Surrogate-model predictions

| Formula | Symmetry | Case | Functional | Result |
|---|---|---|---|---|
| monoclinic HfO$_{2}$ | P2$_{1}$/c, No. 14 | C–Ni complex ($\mathrm{C_{Hf}}$–$\mathrm{Ni_{i}}$) | surrogate HSE06 | E$_{b}$ (Fermi level at the host's own trapped hole's level, positive = bound) 0.86 eV |
| α-Al2O3 | R-3c | Cd on Al's site next to Hf on Al's site | ML-HSE06 | E$_{b}$ (Fermi level at the conduction band minimum, positive = bound) -0.09 eV |
| Si-I | - | H–Si complex ($\mathrm{H_{i}}$–$\mathrm{Si_{i}}$) | surrogate HSE06 | E$_{b}$ (neutral pair from neutral constituents, positive = bound) 2.33 eV |
| 4H-SiC | P63mc | Ga on C's site next to interstitial Fe | ML-HSE06 | E$_{b}$ (($\mathrm{Ga_{C}}$–$\mathrm{Fe_{i}}$)$^{2+}$ formed from $\mathrm{Ga_{C}}^{+}$ + $\mathrm{Fe_{i}}^{+}$, positive = bound) 0.9 eV |